Estimated by a model fitted to DFT

| formula | functional | remark | ideal work of separation [J m-2] |
|---|---|---|---|
| Fm-3m NdTe(100) on Cmcm NiB(010) | ML-predicted r²SCAN+rVV10 | - | 1.78 |
| I4/mmm TaNi2(112) on I-42d AgAlTe2(110) | ML-predicted r²SCAN+rVV10 | this method failed a lab check: work of separation | 2.3 |
| P41212 Ti5Si4(001) on P63/mmc Ti(10-10) | ML-predicted r²SCAN+rVV10 | - | 4.5 |
| body-centered cubic Ta(110)/tetragonal Sr2ZnN2(001) junction | ML-predicted r²SCAN+rVV10 | this method failed a lab check: work of separation | 1.99 |
| hexagonal TaB2(10-11)/orthorhombic KAuO2(011) junction | ML-predicted r²SCAN+rVV10 | this method failed a lab check: work of separation | 1.55 |
| trigonal SiTe2(01-11)/face-centered cubic Au(111) junction | ML-predicted r²SCAN+rVV10 | - | 0.95 |
| wurtz-stannite Cu2MgSiSe4(010)/monoclinic GeS2(001) junction | ML-predicted r²SCAN+rVV10 | - | 0.21 |
| P21/c Pt5Se4(001) on P63mc Ru7B3(11-20) | ML-predicted r²SCAN+rVV10 | - | 2.68 |
| P63/mmc Nb4AlC3(0001) on Fm-3m NaCl(100) | ML-predicted r²SCAN+rVV10 | this method failed a lab check: work of separation | 0.37 |
| hexagonal AlB2(10-12)/B2 HoHg(110) junction | ML-predicted r²SCAN+rVV10 | - | 2.67 |
| MAX-phase Ti2GaN(10-10)/cubic Ir(100) junction | ML-predicted r²SCAN+rVV10 | - | 3.66 |
| Fm-3m Ir2P(110) on Fm-3m YP(100) | ML-predicted r²SCAN+rVV10 | - | 2.05 |
| 3C-Ag(111)/cubic Nb3Sn(110) junction | ML-predicted r²SCAN+rVV10 | - | 2.89 |
| tetragonal FePd(101)/tetragonal PtS(100) junction | ML-predicted r²SCAN+rVV10 | this method failed a lab check: work of separation | 2.26 |
| I4/mmm Pt2Si(112) on Fm-3m Rh(111) | ML-predicted r²SCAN+rVV10 | - | 3.76 |
| orthorhombic Ba2ZnBi2(010)/orthorhombic Ag2BaSnSe4(001) junction | ML-predicted r²SCAN+rVV10 | - | 0.63 |